Please note that all values here are machine-learned estimates of the indicated method's results, not actual calculations or measurements. Some random noise has been added.

For the interface segregation energy (referenced to the dopant inside the semiconductor, negative if the best interface site attracts it) of an extra molybdenum atom between lattice sites at the Si(110) face beneath a layer of TaV2 (remark: an idealized interface), ML-estimated r2SCAN meta-GGA yields -3.4 eV.
ML-estimated HSE06 hybrid DFT | the Na_i-Ta_i associate in zinc-blende SiGe (an ordered alloy) | binding energy E_b (neutral defects, energy released on pairing) | 0.8 eV
ML-estimated r2SCAN meta-GGA best-site segregation energy for the gold interstitial at the interface between Er and Si(111) (remark: an idealized interface): -3.35 eV.
Modelling the Br_Si-Fe_Si associate in zinc-blende Si0.5Ge0.5 (atomically ordered alloy) with ML-estimated HSE06 hybrid DFT, one finds that the E_bind (neutral pair from neutral constituents, positive if bound) is 2.07 eV.
The ML-estimated HSE06 hybrid DFT data give the neutral-interstitial binding energy for the aluminum interstitial held at a vacancy with two Mg on neighbouring lattice sites in α-Ge as about 2.9 eV.
When an extra manganese atom between lattice sites at the Y0.8Sr0.2O1.4/Si(001) interface (remark: an idealized interface; a learned potential made the glass) is treated with ML-estimated r2SCAN meta-GGA, the interfacial segregation energy (energy at the preferred interface site, taking the semiconductor interior as zero) is 0.7 eV.
For the binding energy (positive if they attract) (between neutral defects) of a magnesium–arsenic defect pair (MgGe–AsGe) in zinc-blende Si₀.₅Ge₀.₅ (F4̄3m, #216, atomically ordered alloy), ML-estimated HSE06 hybrid DFT yields 1.56 eV.
